None of the values below was calculated or measured; each is a machine-learned estimate of what the named method would yield. Some random noise has been added.

Note that the estimated r2SCAN segregation energy (negative when the best interface site is more stable than a site inside the semiconductor) for the Hf_i defect at the interface that Si(110) forms with W (bcc) (remark: an idealized interface) is about -2.49 eV.
Turning to Ni at an interstitial site at the buried interface of CrGe (FeSi type)-covered Si(111) (remark: an idealized interface), the estimated r2SCAN interfacial segregation energy amounts to -1.5 eV.
For Ag at an interstitial site at the Si(001) face beneath a layer of HfGe (FeB type) (remark: an idealized interface), estimated r2SCAN gives the bulk-to-interface segregation energy as -2.7 eV.
Method: estimated r2SCAN; property: bulk-to-interface transfer energy (dopant energy at the best interface site minus that in the semiconductor); structure: an interstitial Ag atom at an interface site in the NbGe2 (CrSi2 type)/Si(110) stack (remark: an idealized interface); value: -2.2 eV.
Here the interface segregation energy for the C interstitial at an interface site in the Ta2B/Si(110) stack (remark: an idealized interface) is given by estimated r2SCAN as about -2.72 eV.
In the case of a single vanadium interstitial at the boundary between SiGe(001) and a film of HfGe (remark: an idealized interface), the segregation energy (final minus initial energy as the dopant leaves the semiconductor interior for the best interface site) from estimated r2SCAN is -2.3 eV.
The entry for an interstitial N atom at an interface site in the Nb3Ge/Ge(110) stack (remark: an idealized interface) records the estimated r2SCAN minimum segregation energy (interface minus semiconductor interior, at the most favourable site) as -3.1 eV.
With the estimated r2SCAN functional, the dopant segregation energy (positive if the dopant prefers the semiconductor interior to every interface site) for the Cr_i defect in the interfacial region of amorphous Al2O3/Si(001) (remark: an idealized interface; a learned potential made the glass) works out to -0.06 eV.
The table lists the estimated r2SCAN bulk-to-interface transfer energy (dopant energy at the best interface site minus that in the semiconductor) for Mn at an interstitial site in the interfacial region of Ta (bcc)/Si(110) (remark: an idealized interface) as -2.5 eV.
Density functional theory with estimated r2SCAN puts the segregation energy (dopant energy at the best interface site minus that inside the semiconductor) for an extra Pd atom between lattice sites located at the Ge(110)/HfSi (FeB type) boundary (remark: an idealized interface) at about -2.2 eV.
